A fitted model's guesses for materials that may not exist:

Formula	Symmetry	System	Theory	Remark	Result
CaI2 (calcium iodide)	Ibam	-	ML-HSE06+D3	-	estimated band gap including spin-orbit coupling 4.33 eV
Ba3Sr3Mo2O10	Cmm2	-	ML-r²SCAN	-	cohesive energy 5.60 eV per atom
Ba2GdBiO6	P21/c	at 300 K	ML-r²SCAN	-	isochoric heat capacity per unit volume 2.18 MJ/(m³ K)
(001)-oriented RbK2GeSe3 surface	C2/m	-	ML-r2SCAN+rVV10	-	half the trace of the surface stress tensor (tensile positive) 0.12 N/m
Ba2Tb15SnS18	C2/m	-	ML-r²SCAN	-	real part ε_1 of the complex permittivity for 633 nm light -1.6
CaY3Se3I2	P3m1	-	ML-r2SCAN+rVV10	-	net magnetic moment μ 0.000 μ_B/atom
HoRhSn	P-62m	-	ML-r²SCAN	-	elastic stiffness C44 58.2 GPa
CeAgSn	P63mc	-	ML-r²SCAN	-	largest on-site spin moment (sphere-integrated) 0.97 μ_B
BeO (beryllium oxide)	P42/mnm	Cl_O, under the most favorable growth conditions for the defect	ML-r2SCAN with HSE06 band edges	further charges may be stable	E_f(q = -1, E_F = E_VBM) 12.66 eV
GdBi5MnGe5Te15	Cm	-	ML-r2SCAN+rVV10 and r2SCAN	-	maximum shear piezoelectric coefficient d 18.6 pC/N
Pb9MnO8(CrO4)2	R-3m	-	ML-r2SCAN+U+rVV10	-	largest atomic magnetic moment 2.62 μ_B
Zr2TcC	R-3m	-	ML-r²SCAN	-	solar absorptance of an opaque sample 42.2 %